These calculated values have been blurred a little, so none is exact

Formula, Symmetry, Case, Theory, Remark, Result
zinc blende aluminum arsenide, -, "Au diffusing interstitially, singly negative", approximate HSE06, -, migration barrier for 3D diffusion 0.86 eV
zinc blende SiGe, "F-43m, cubic", "Sn incorporated on the Ge sublattice next to Sn incorporated on the Ge sublattice, ordered alloy", approximate HSE06, Sn_Ge–Sn_Ge(0) can rearrange into a lower defect; Sn_Ge(0) can rearrange into a lower defect, pair binding energy for Sn_Ge (q = 0) + Sn_Ge (q = 0) -> (Sn_Ge–Sn_Ge) (q = 0) (positive = bound) 0.07 eV
2H-molybdenum disulfide, -, Se incorporated on the S sublattice next to O incorporated on the S sublattice, approximate HSE06, -, pair binding energy for O_S (q = 0) + Se_S (q = 0) -> (O_S–Se_S) (q = 0) (positive = bound) -0.12 eV
sapphire (alumina), -, Y incorporated on the Al sublattice next to Ti incorporated on the Al sublattice, approximate HSE06, -, acceptor ionization energy (-/0) 5.77 eV
2H-tungsten diselenide, "P63/mmc, hexagonal", P incorporated on the Se sublattice next to P incorporated on the Se sublattice, approximate HSE06, P_Se–P_Se(0) has its parts in two layers, pair binding energy for neutral defects (positive = bound) 0.09 eV
baddeleyite-type hafnium oxide, -, Ta incorporated on the Hf sublattice next to S incorporated on the O sublattice, approximate HSE06, a level of S_O–Ta_Hf may be missing, pair binding energy for S_O (q = 0) + Ta_Hf (q = +1) -> (S_O–Ta_Hf) (q = +1) (positive = bound) 0.3 eV
α-quartz SiO2, P3221, As on Si's site next to a vacancy of O, approximate HSE06, the host may rearrange around As_Si–v_O(+1), pair binding energy for As_Si (q = +1) + V_O (q = 0) -> (As_Si–V_O) (q = +1) (positive = bound) 2.98 eV
tetragonal rutile tin dioxide, -, In incorporated on the Sn sublattice next to In incorporated on the Sn sublattice, approximate HSE06, -, pair binding energy for Fermi level at the valence band maximum (positive = bound) 0.04 eV
IGZO, "P2/m, monoclinic", "H at an interstitial site next to Al incorporated on the Ga sublattice, ordered alloy", approximate HSE06, -, pair binding energy for neutral defects (positive = bound) -0.3 eV
4H-SiC, P63mc, C on Si's site next to Sc on Si's site, approximate HSE06, -, pair binding energy for C_Si (q = 0) + Sc_Si (q = -1) -> (C_Si–Sc_Si) (q = -1) (positive = bound) 0.04 eV
orthorhombic nickel monosilicide, -, V_Ni-mediated Mo_Ni diffusion, approximate r2SCAN, -, E_mig along [0 1 0] 2.65 eV
wurtzite gallium nitride, "P63mc, hexagonal", C incorporated on the N sublattice next to As incorporated on the N sublattice, approximate HSE06, -, pair binding energy for As_N (q = +1) + C_N (q = 0) -> (As_N–C_N) (q = +1) (positive = bound) 1.31 eV
zircon-type ZrSiO4, -, H at an interstitial site next to La incorporated on the Zr sublattice, approximate HSE06, -, pair binding energy for Fermi level at the valence band maximum (positive = bound) 0.34 eV
diamond cubic silicon, "Fd-3m, cubic", Ge at a substitutional site next to Al at a substitutional site, approximate HSE06, -, pair binding energy for neutral defects (positive = bound) 0.59 eV
β-gallium oxide, -, Ga self-interstitial next to Mg incorporated on the Ga sublattice, approximate HSE06, -, (0/2+) transition level above the valence band 4.58 eV
bixbyite scandium oxide, -, "V_O-mediated Cl_O diffusion, triply positive", approximate HSE06, -, migration barrier for 3D diffusion 1.54 eV
HZO, "Pc, monoclinic", "O vacancy next to C incorporated on the O sublattice, ordered alloy", approximate HSE06, -, (2-/0) transition level above the valence band 4.14 eV
fluorite-type nickel disilicide, -, V_Si-mediated B_Si diffusion, approximate r2SCAN, -, migration barrier for 3D diffusion 1.59 eV
zinc blende cadmium telluride, -, Ga incorporated on the Cd sublattice next to Cl incorporated on the Te sublattice, approximate HSE06, -, pair binding energy for neutral defects (positive = bound) 0.45 eV
TiO2, I41/amd, "Sc migration by the vacancy mechanism, anatase, on Ti's site, paired with a vacancy of Ti, charge -5", approximate HSE06, "The guest and the vacancy have formal charges of one sign, so they may repel, and be kept together only by the definition", migration barrier in the (1 0 -1) plane 2.85 eV
diamond-cubic germanium, -, S at a substitutional site next to Ga at a substitutional site, approximate HSE06, -, acceptor ionization energy (-/0) 0.65 eV
m-zirconia, -, Zr vacancy next to Nb incorporated on the Zr sublattice, approximate HSE06, the host may rearrange around Nb_Zr–v_Zr(0); the host may rearrange around v_Zr(0); v_Zr can rearrange into a lower defect, pair binding energy for neutral defects (positive = bound) 2.14 eV
rutile germanium dioxide, -, "As diffusing interstitially, triply positive", approximate r2SCAN, -, E_mig along [0 1 0] 2.1 eV
cuprite cuprous oxide, -, copper divacancy, approximate HSE06, the host may rearrange around v_Cu(0), pair binding energy for Fermi level at the valence band maximum (positive = bound) 0.29 eV